# A fitted model's guesses for possibly hypothetical materials

formula; theory; remark; work of separation (WoS) [J/m2]
ruthenium aluminide (110) on silica(101) (α-cristobalite type); ML-r2SCAN+rVV10; this method failed a lab check; 0.30
CuZn(110) on Cu2O(111) (cuprite structure); ML-r2SCAN+rVV10; this method failed a lab check; 1.90
rhodium(111) on molybdenum disilicide-structured tungsten disilicide (101); ML-r2SCAN+rVV10; this method failed a lab check; 4.77
calcium(001) on N-terminated ε-Fe2N-structured ditantalum nitride (1̄21̄1); ML-r2SCAN+rVV10; this method failed a lab check; 1.94
Al(111) on Ti-ended Ti5Si3(0001) (Mn5Si3 structure); ML-r2SCAN+rVV10; this method failed a lab check; 2.75
bismuth(0001) on zircon-structured yttrium phosphate (100); ML-r2SCAN+rVV10; this method failed a lab check; 0.34
vanadium(110) on spinel-structured magnesium aluminate (001); ML-r2SCAN+rVV10; this method failed a lab check; 1.23
Ca(001) on Mo2C(110) (ζ-Fe2N structure); ML-r2SCAN+rVV10; this method failed a lab check; 2.36
Sn(100) on InTaO4(−111) (wolframite structure); ML-r2SCAN+rVV10; this method failed a lab check; 0.64
lanthanum(111) on Ti-terminated 211 MAX-structured titanium tin carbide (0001); ML-r2SCAN+rVV10; this method failed a lab check; 2.85
tungsten(110) on matlockite-structured lanthanum oxybromide (001); ML-r2SCAN+rVV10; this method failed a lab check; 0.52
CoAl(110) on NbN(001) (rock salt structure); ML-r2SCAN+rVV10; this method failed a lab check; 2.52
Fe(110) on TiSi2(111) (C49 structure); ML-r2SCAN+rVV10; this method failed a lab check; 3.77
indium(101) on rock salt-structured potassium chloride (110); ML-r2SCAN+rVV10; this method failed a lab check; 0.28
cobalt aluminide (110) on titanium dioxide (100) (rutile type); ML-r2SCAN+rVV10; this method failed a lab check; 1.11
tungsten(110) on ruthenium diboride-structured osmium diboride (110); ML-r2SCAN+rVV10; this method failed a lab check; 5.16
bismuth(0001) on C-terminated tungsten carbide-structured molybdenum monocarbide (0001); ML-r2SCAN+rVV10; this method failed a lab check; 1.63
Zn(0001) on SiO2(0001) (quartz structure); ML-r2SCAN+rVV10; this method failed a lab check; 0.27
zinc(0001) on anti-anatase-structured dimolybdenum nitride (100); ML-r2SCAN+rVV10; this method failed a lab check; 2.21
platinum(001) on ThH2-structured diplatinum silicide (101); ML-r2SCAN+rVV10; this method failed a lab check; 3.31
Os(0001) on Zr-ended SrZrO3(101) (orthorhombic perovskite structure); ML-r2SCAN+rVV10; this method failed a lab check; 1.61
Ag(001) on BaWO4(001) (scheelite structure); ML-r2SCAN+rVV10; this method failed a lab check; 0.49
ruthenium(0001) on rock salt-structured hafnium nitride (001); ML-r2SCAN+rVV10; this method failed a lab check; 3.95
iridium(001) on orthorhombic perovskite-structured calcium titanate (001); ML-r2SCAN+rVV10; this method failed a lab check; 1.54
Cu(111) on LaPO4(010) (monazite structure); ML-r2SCAN+rVV10; this method failed a lab check; 0.58
tin(100) on pseudobrookite-structured tantalum(V) nitride (110); ML-r2SCAN+rVV10; this method failed a lab check; 0.80
gold(001) on Zr-terminated 211 MAX-structured zirconium tin carbide (0001); ML-r2SCAN+rVV10; this method failed a lab check; 4.33
CuPd(110) on andalusite-structured Al₂SiO₅(101); ML-r2SCAN+rVV10; this method failed a lab check; 0.85
lithium(110) on olivine-structured beryllium aluminate (100); ML-r2SCAN+rVV10; this method failed a lab check; 1.89
indium(101) on anti-rutile-structured dititanium nitride (101); ML-r2SCAN+rVV10; this method failed a lab check; 2.33
rhodium(001) on rock salt-structured titanium carbide (001); ML-r2SCAN+rVV10; this method failed a lab check; 3.97
Mg(0001) on Mo5Si3(101) (W5Si3 structure); ML-r2SCAN+rVV10; this method failed a lab check; 2.39